Machine-learning estimates, not calculations

Ge-I, Ga on Ge's site next to interstitial N / ML-estimated HSE06 (remark: shallow levels aren't counted) / transition level above valence band (0/-1) 0.7 eV